Surrogate-model predictions for materials that may not exist (not first-principles results):

Task: estimate the ML-HSE06 result for Se incorporated on the N sublattice in hexagonal boron nitride (BN) (space group P63mc) (remark: further charges may be stable).
Answer: transition level ε(+1/0) measured down from the CBM 1.1 eV

Task: estimate the ML-HSE06 result for F incorporated on the Te sublattice in cubic magnesium telluride (MgTe) (space group F-43m) (remark: further charges may be stable).
Answer: transition level ε(+1/0) measured down from the CBM 1.0 eV

Q: What does ML-HSE06 give for a Pd vacancy defect in monoclinic PdSiS4 (space group C2/m) (remark: further charges may be stable)?
A: The transition level ε(+1/0) measured down from the CBM is 0.7 eV.

Q: What does ML-HSE06 give for a H interstitial in hexagonal GaInO3 (space group P63/mmc) (remark: further charges may be stable)?
A: The transition level ε(+1/0) measured down from the CBM is 0.0 eV.

Q: What does ML-HSE06 give for N incorporated on the O sublattice in orthorhombic TiSeO3 (space group Pnma) (remark: further charges may be stable)?
A: The transition level ε(+1/0) measured down from the CBM is 2.3 eV.

Task: estimate the ML-HSE06 result for O incorporated on the As sublattice in orthorhombic MgSr2As2 (space group Cmc21) (remark: further charges may be stable).
Answer: transition level ε(+1/0) measured down from the CBM 0.4 eV

Q: What does ML-HSE06 give for Sb incorporated on the Ge sublattice in triclinic Ge3Si13 (space group P1) (remark: further charges may be stable)?
A: The transition level ε(+1/0) measured down from the CBM is 0.0 eV.

Q: What does ML-r2SCAN with HSE06 band edges give for Y incorporated on the Hg sublattice in stannite-type SnHgCu2S4 (remark: further charges may be stable)?
A: The transition level ε(+1/0) measured down from the CBM is 0.0 eV.

Q: What does ML-r2SCAN with HSE06 band edges give for Al incorporated on the Mg sublattice in cubic InMg2SbTe6 (space group Fm-3m) (remark: further charges may be stable)?
A: The transition level ε(+1/0) measured down from the CBM is 0.0 eV.

Q: What does ML-HSE06 give for a H interstitial in tetragonal SnCdCuAgSe4 (space group I-4) (remark: further charges may be stable)?
A: The transition level ε(+1/0) measured down from the CBM is 0.0 eV.

Task: estimate the ML-HSE06 result for a S interstitial in monoclinic BiKTeS (space group P21/c) (remark: further charges may be stable).
Answer: transition level ε(+1/0) measured down from the CBM 1.2 eV

Task: estimate the ML-HSE06 result for a Se interstitial in orthorhombic lithium indium selenide (remark: further charges may be stable).
Answer: transition level ε(+1/0) measured down from the CBM 2.1 eV